We take the ML-estimated atomic volume of Pt₄CeSe to be 18.16 Å³.
We take the ML-estimated atomic volume of YCu2C (R-3m) to be 15.06 Å³.